Machine-learning estimates for possibly hypothetical materials (not calculations).

With ML-DFT (r2SCAN), we obtain for RbAuF₄ in #140 (remark: without LO-TO splitting) a highest phonon wavenumber at q = 0 (without LO–TO splitting) of 588 cm⁻¹. With ML-r2SCAN+U, we obtain for NiAs2P2O9 in Cmme (remark: without LO-TO splitting) a highest phonon wavenumber at q = 0 (without LO–TO splitting) of 1228 cm⁻¹.